Formula	Functional	Remark	Unrelaxed W_ad [J/m2]
a-Al2O3 with a crystalline V3ZrC4 metal gate, with 2 interfacial O atoms per nm²	ML-DFT (r2SCAN)	a learned potential made the glass	2.63
a-Al2O3 with a scandium metal gate, with 4.5 interfacial O atoms per nm²	ML-DFT (r2SCAN)	a learned potential made the glass	3.55
a-ZrO2 with a MgMo metal gate, with 7 interfacial O atoms per nm²	ML-DFT (r2SCAN)	a learned potential made the glass	3.24
Os3Bi on amorphous Al2O3	ML-DFT (r2SCAN)	a learned potential made the glass	0.17
a-ZrO2 with a Cr3Zr metal gate	ML-DFT (r2SCAN)	a learned potential made the glass	3.63
Sr3Ca on amorphous Al2O3 with 2 O/nm² between them	ML-DFT (r2SCAN)	a learned potential made the glass	2.58
a-HfO2 with a Cu3Au metal gate	ML-DFT (r2SCAN)	a learned potential made the glass	1.08
a-Al2O3 with a crystalline W3YC4 metal gate	ML-DFT (r2SCAN)	a learned potential made the glass	1.80
a-HfSiO4 with a ZnSr metal gate	ML-DFT (r2SCAN)	a learned potential made the glass	2.18
BeTi on amorphous Al2O3 with 2 O/nm² between them	ML-DFT (r2SCAN)	a learned potential made the glass	3.31
AlSc on amorphous ZrO2	ML-DFT (r2SCAN)	a learned potential made the glass	3.66
a-ZrO2 with a largely disordered Y3Os metal gate	ML-DFT (r2SCAN)	a learned potential made the glass	4.74
a-HfO2 with a crystalline Zn3Pt metal gate	ML-DFT (r2SCAN)	a learned potential made the glass	1.15
a-SiO2 with a Pb3Ba metal gate	ML-DFT (r2SCAN)	a learned potential made the glass	1.03
a-HfO2 with a RhSc metal gate	ML-DFT (r2SCAN)	a learned potential made the glass	3.42
a-SiO2 with an Al3Si metal gate	ML-DFT (r2SCAN)	a learned potential made the glass	0.98